largely disordered Y3Mo on amorphous Al2O3 with 7 O/nm² between them by ML-r2SCAN (remark: a learned potential made the glass; this method failed a lab check) => EWF 3.1 eV